Estimated by a model fitted to DFT

## P6/mmm MgB2(10-11)/Fm-3m TaN(100) junction
ML-predicted r2SCAN+rVV10 results
work of separation (WoS): 2.41 J/m2

## Pa-3 ZnSe2(110)/F-43m CuCl(110) junction
ML-predicted r2SCAN+rVV10 results
work of separation (WoS): 0.62 J/m2

## I41md NbP(101) on Pna21 ZnCl2(110)
ML-predicted r2SCAN+rVV10 results
remark: this method failed a lab check: work of separation
work of separation (WoS): 1.23 J/m2

## Im-3m Cr(111)/P63mc CuI(10-10) junction
ML-predicted r2SCAN+rVV10 results
remark: this method failed a lab check: work of separation
work of separation (WoS): 2.19 J/m2

## KCl(001) covered by Au(001)
ML-predicted r2SCAN+rVV10 results
remark: this method failed a lab check: a work of adhesion's change between two substrates
interfacial cleavage energy: 0.42 J/m2

## P63/mmc Ho(10-10)/Fmmm Cs2P3(001) junction
ML-predicted r2SCAN+rVV10 results
remark: this method failed a lab check: work of separation
work of separation (WoS): 0.47 J/m2

## Cmc21 MoP2(010)/P-3m1 La2O2Se(01-11) junction
ML-predicted r2SCAN+rVV10 results
remark: this method failed a lab check: work of separation
work of separation (WoS): 0.86 J/m2

## Cm InGa3N4(010) [wurtzite (11-20)] on Pnma CaTiO3(010)
ML-predicted r2SCAN+rVV10 results
work of separation (WoS): 2.35 J/m2

## Fm-3m Ir2P(100)/Fm-3m Ca(100) junction
ML-predicted r2SCAN+rVV10 results
work of separation (WoS): 3.25 J/m2

## P63/mmc Co(0001)/Fm-3m Rb2O(111) junction
ML-predicted r2SCAN+rVV10 results
remark: this method failed a lab check: work of separation
work of separation (WoS): 0.66 J/m2

## Pnma TiB(101)/P4/mbm Nb3B2(110) junction
ML-predicted r2SCAN+rVV10 results
work of separation (WoS): 4.39 J/m2

## P63/mmc Ru(0001)/P4/mmm TiAl(001) junction
ML-predicted r2SCAN+rVV10 results
work of separation (WoS): 5.85 J/m2

## Pmmn TaNi3(010)/Pm-3m TiRe(110) junction
ML-predicted r2SCAN+rVV10 results
work of separation (WoS): 5.17 J/m2

## P4/mmm MnPd(001)/P4/mbm Hf3Ge2(100) junction
ML-predicted r2SCAN+rVV10 results
work of separation (WoS): 3.6 J/m2

## Pnma SrHfO3(010) on I41/amd BaCu2O2(001)
ML-predicted r2SCAN+rVV10 results
work of separation (WoS): 2.52 J/m2

## P-3m1 HfTe2(0001)/P21/c BaO2H2(001) junction
ML-predicted r2SCAN+rVV10 results
remark: this method failed a lab check: work of separation
work of separation (WoS): 0.35 J/m2

## Pm-3m VRh3(100)/P4/mmm CoPt(100) junction
ML-predicted r2SCAN+rVV10 results
work of separation (WoS): 5.31 J/m2

## Pm-3n Mo3Ge(100)/I-43d Cu15Si4(100) junction
ML-predicted r2SCAN+rVV10 results
work of separation (WoS): 3.84 J/m2

## Ta-terminated tungsten carbide-structured TaN(10−12) covered by Sr(001)
ML-predicted r2SCAN+rVV10 results
remark: this method has passed no lab check, and failed one on pairs that react
interfacial cleavage energy: 1.7 J/m2

## P63/mcm Zr5Al3C(10-10) on P213 OsSi(110)
ML-predicted r2SCAN+rVV10 results
remark: this method failed a lab check: work of separation
work of separation (WoS): 4.22 J/m2

## Cmmm Nb5B6(010)/I4/mmm Rb2CaH4(001) junction
ML-predicted r2SCAN+rVV10 results
remark: this method failed a lab check: work of separation
work of separation (WoS): 0.65 J/m2

## I4/mmm MoSi2(001)/Fm-3m Al(100) junction
ML-predicted r2SCAN+rVV10 results
work of separation (WoS): 2.36 J/m2

## Fm-3m Au(100) on Fd-3m HfW2(100)
ML-predicted r2SCAN+rVV10 results
work of separation (WoS): 4.52 J/m2

## Pm-3m LuPd(110) on Fm-3m BaF2(111)
ML-predicted r2SCAN+rVV10 results
remark: this method failed a lab check: work of separation
work of separation (WoS): 0.94 J/m2